According to ML-r2SCAN, Au4VPt [P4/mmm, No. 123] has a free-carrier plasma frequency of 4.41 eV.